Approximate values: calculated results with some random noise added.

The approximate r²SCAN with HSE06 band edges p-type Schottky barrier height for a film of dinickel germanide on SiGe(110) is about -0.10 eV.
The approximate r²SCAN with HSE06 band edges value of the p-type Schottky barrier height for a film of titanium disilicide on zinc selenide (001) (remark: this method failed a lab check: a barrier's change between two contacts on one III–V crystal; this method failed a lab check: a barrier's change between two nitrides or other such compounds on Si or Ge) is about 1.5 eV.
The approximate r²SCAN with HSE06 band edges data give the p-type Schottky barrier height for crystalline V3MoN4 on amorphous HfO2 with 2 O/nm² between them (remark: a learned potential made the glass; doubtful) as about 3.20 eV.
As for RuTi on amorphous HfO2 (remark: a learned potential made the glass; doubtful), the p-type Schottky barrier height with approximate r²SCAN with HSE06 band edges comes out at about 4.14 eV.
Based on approximate r²SCAN+rVV10 with HSE06 band edges, the p-type Schottky barrier height for HfRu(111) (Pm-3m)/iron borate (0001) (R-3c) (remark: this method failed a lab check: a barrier's change between two metals on one substrate) is estimated at 3.01 eV.
Within the approximate r²SCAN with hybrid band edges approximation, the hole barrier height for the a-Si0.8Ti0.2O2–germanium interface (remark: a learned potential made the glass; this method failed its lab check) takes the value about 4.11 eV.
Note that the approximate r²SCAN+rVV10 with HSE06 band edges p-type Schottky barrier height for lanthanum monoselenide (100) (Fm-3m)/KLaTe2(10-14) (R-3m) (remark: this method failed a lab check: a barrier's change between two metals on one substrate) is about 2.01 eV.
If approximate r²SCAN+rVV10 with HSE06 band edges is used for the nickel(100)/monolayer tin monoxide contact (remark: this method failed a lab check: a barrier's change between two contacts, against spectra), the resulting p-type Schottky barrier height is about 1.69 eV.
Density functional theory with approximate r²SCAN with HSE06 band edges puts the p-type Schottky barrier height for Zr on Ga2AsSb(110) (remark: this method failed a lab check: a barrier's change between two contacts on one III–V crystal; this method failed a lab check: a barrier's change between two nitrides or other such compounds on Si or Ge) at 0.62 eV.
At the approximate r²SCAN with HSE06 band edges level, the p-type Schottky barrier height for a film of VNi3 on germanium(111) (remark: this method failed its lab check) is -0.3 eV.
Approximate r²SCAN+rVV10 with HSE06 band edges p-type Schottky barrier height for tungsten carbide (10-10) (P-6m2)/yttrium fluoride (010) (Pnma) (remark: this method failed a lab check: a barrier's change between two metals on one substrate): 5.29 eV.
The approximate r²SCAN+rVV10 with HSE06 band edges data give the p-type Schottky barrier height for Nb3Si2(110) (P4/mbm)/strontium titanate (110) (Pm-3m) (remark: this method failed a lab check: a barrier's change between two metals on one substrate) as about 3.09 eV.
